* Sr2PtGa10 in C2/m: ML-hybrid DFT (HSE06) estimated band-gap energy 0.00 eV
* C9H8N2S5 in P-1: ML-DD-r2SCANH with spin-orbit coupling estimated band-gap energy 3.18 eV
* Cs3GdI2Br4 in P2_1/c: ML-hybrid DFT (HSE06) estimated band-gap energy 4.63 eV
* CaCoSb2O7 in P2_1/c: ML-hybrid DFT (HSE06) estimated band-gap energy 2.36 eV
* MgFeTe4 in C222_1: ML-hybrid DFT (HSE06) estimated band-gap energy 0.76 eV
* Pb(OH)Cl in Pnma: ML-hybrid DFT (HSE06) estimated band-gap energy 4.39 eV
* HgZn2Se2 in R-3m: ML-GW (G0W0@r2SCAN) estimated band-gap energy 1.96 eV
* Mn4TlAgCl12 in P3: ML-hybrid DFT (HSE06) estimated band-gap energy 1.68 eV
* Rb4TeO5 in I4: ML-evGW0 estimated band-gap energy 4.82 eV
* Hg2CdZnSeS3 in Cm: ML-hybrid DFT (HSE06) estimated band-gap energy 1.14 eV
* NaMn2FeO4 in Pmn2_1: ML-hybrid DFT (HSE06) estimated band-gap energy 2.48 eV
* Ba3Ag2S4 in C2/m: ML-hybrid DFT (HSE06) estimated band-gap energy 2.47 eV
* Ba4Sr2Si3O9(CN2)3 in C2/c: ML-PBE0 estimated band-gap energy 6.26 eV
* Tm9Al3H16C13Se6S17 in P-1: ML-hybrid DFT (HSE06) (remark: 4f levels left out) estimated band-gap energy 2.90 eV
* ZnNi2S4 in Fd-3m: ML-hybrid DFT (HSE06) estimated band-gap energy 0.00 eV
* Cs3PbHo2O6 in Pm-3m: ML-hybrid DFT (HSE06) (remark: 4f levels left out) estimated band-gap energy 0.12 eV
* AlOF in Pmmn: ML-GW (G0W0@r2SCAN) estimated band-gap energy 9.98 eV
* LiAgPuS3 in P21/m: ML-hybrid DFT (HSE06) estimated band-gap energy 0.87 eV
* Na2B3N4H in P21/c: ML-hybrid DFT (HSE06) estimated band-gap energy 3.98 eV
* ScTi9Nb2O24 in P2/m: ML-hybrid DFT (HSE06) estimated band-gap energy 0.05 eV
* Ag2CdSiS4 in Pna2_1: ML-hybrid DFT (HSE06) estimated band-gap energy 2.46 eV
* Tb3NiGaSe7 in P6_3: ML-hybrid DFT (HSE06) (remark: 4f levels left out) estimated band-gap energy 2.28 eV
* Sr3V2TeO12 in P-6m2: ML-hybrid DFT (HSE06) estimated band-gap energy 3.93 eV
* LiBe2AlS4 in I-4: ML-hybrid DFT (HSE06) estimated band-gap energy 4.10 eV
* La12Y5ScSi2P14 in C2/m: ML-hybrid DFT (HSE06) estimated band-gap energy 0.00 eV
* MnV3Cu5Ni3Au6 in Cmmm: ML-hybrid DFT (HSE06) estimated band-gap energy 0.00 eV
* Cd5Se4S in Pmma: ML-DD-r2SCANH with spin-orbit coupling estimated band-gap energy 1.78 eV
* Rb2CaThO4 in P2/m: ML-DD-RSH-CAM with spin-orbit coupling estimated band-gap energy 6.31 eV
* C14H17IO3 in P-1: ML-hybrid DFT (HSE06) estimated band-gap energy 4.34 eV
* HfTi3Pd2 in P4mm: ML-hybrid DFT (HSE06) estimated band-gap energy 0.00 eV
* Na2Cd3Ag3MoF17 in P1: ML-hybrid DFT (HSE06) estimated band-gap energy 1.75 eV
* CaTiCF2 in P3m1: ML-hybrid DFT (HSE06) estimated band-gap energy 1.77 eV